Surrogate-model predictions

Compound & Functional & Remark & Interface separation energy [J/m2] \\
\hline
Au(111) deposited on Zr$_{5}$Ge$_{3}$(0001) & surrogate r²SCAN+rVV10 & - & 3.6 \\
TbZn(110) deposited on Sc$_{2}$S$_{3}$(001) & surrogate r²SCAN+rVV10 & this method failed a lab check: work of separation & 1.84 \\
Mo$_{3}$Si(100) deposited on Ag$_{2}$BaSnS$_{4}$(001) & surrogate r²SCAN+rVV10 & this method failed a lab check: work of separation & 2.4 \\
MoP(0001) deposited on SiSe$_{2}$(110) & surrogate r²SCAN+rVV10 & this method failed a lab check: work of separation & 1.97 \\
NdCd(111) deposited on CaHBr(001) & surrogate r²SCAN+rVV10 & this method failed a lab check: work of separation & 0.37 \\
V$_{3}$B$_{4}$(001) deposited on MnPt(101) & surrogate r²SCAN+rVV10 & - & 4.24 \\
P63/mmc Zr(10-10) on P-6m2 TaN(11-20) & surrogate r²SCAN+rVV10 & - & 4.96 \\
Pm-3m Ti3AlN(110) on R-3m RbDyS2(10-14) & surrogate r²SCAN+rVV10 & this method failed a lab check: work of separation & 2.02 \\